ML estimates for real and hypothetical materials (not calculations).

orthorhombic LaLu₇O₂₀Ru₄ in P2₁2₁2₁; ML-HSE06 with spin-orbit coupling where it matters, over all directions; me* 8 m0
a-As–Se–S (20 at.% As, 54 at.% Se and 26 at.% S); ML-r2SCAN+D3 (remark: a learned potential made the glass); energy of formation (E_form) 0.0 eV/atom
GaSb/Hg0.0625Zn0.9375Se0.125Te0.875 on GaSb(001); ML-HSE06 + SOC (remark: this method failed a lab check); valence band discontinuity ΔEv (positive if higher in GaSb) 0.7 eV
a-InGeGaOx (In:Ge:Ga = 61:24:15); ML-r2SCAN+rVV10 (remark: a learned potential made the glass); Young modulus 101 GPa
Ba3SrZr4V8O32 in Cc; ML-r2SCAN; effective mass of holes 12 m0
ScRh deposited on InGaAs₂ (001); ML-r2SCAN with HSE06 band edges (remark: this method failed a lab check); n-type barrier height -0.3 eV
monoclinic MnNi₆Pd₃Ti₉Zr₃ in Cm; ML-r2SCAN; plasma energy ħω_p 1.9 eV
Pd₂Ga deposited on 3C-SiC (001); ML-r2SCAN with HSE06 band edges (remark: this method failed a lab check); n-type barrier height 0.8 eV